# A fitted model's guesses for possibly hypothetical materials

[ML-r²SCAN] LaCeAl₄Zn₂Au₄ (P-6m2, hexagonal): Drude plasma energy ħΩ_p = 3.6 eV